Properties predicted by machine learning for known or invented materials (not first-principles results)

According to ML-r²SCAN+U, ZnFe(CO3)2 (R-3, rhombohedral) has a stiffness coefficient c12 of 115 GPa.
According to ML-r²SCAN+rVV10, Zr3S2 (I4/mmm, tetragonal) has a stiffness coefficient c12 of 106 GPa.